Compound  Theory  Remark  Modulus of elasticity [GPa]
amorphous SiO$_{2}$-CaO-Al$_{2}$O$_{3}$ (32.8 mol% CaO and 5.8 mol% Al$_{2}$O$_{3}$, balance SiO$_{2}$)  ML-r²SCAN+rVV10  a learned potential made the glass  72
amorphous ZnO-SnO$_{2}$-Ga$_{2}$O$_{3}$ (38.8 mol% SnO$_{2}$ and 17.6 mol% Ga$_{2}$O$_{3}$, balance ZnO)  ML-r²SCAN+rVV10  a learned potential made the glass  114
amorphous SiO$_{2}$-SrO-B$_{2}$O$_{3}$ (28.3 mol% SrO and 4.7 mol% B$_{2}$O$_{3}$, balance SiO$_{2}$)  ML-r²SCAN+rVV10  a learned potential made the glass  57
amorphous Y$_{2}$O$_{3}$-ZrO$_{2}$ (45 mol% ZrO$_{2}$, balance Y$_{2}$O$_{3}$)  ML-r²SCAN+rVV10  a learned potential made the glass  121
amorphous Zn69Sb31 oxide  ML-r²SCAN+rVV10  a learned potential made the glass  94
amorphous La55Cs31B14 oxide  ML-r²SCAN+rVV10  a learned potential made the glass  50.3
Fe$_{71}$P$_{16}$B$_{13}$ glass  ML-r²SCAN  a learned potential made the glass; the modulus is about 15% above a fully relaxed glass's  161
amorphous ZnO/B$_{2}$O$_{3}$-doped SiO$_{2}$ (4.1 mol% ZnO and 3.6 mol% B$_{2}$O$_{3}$)  ML-r²SCAN+rVV10  a learned potential made the glass  61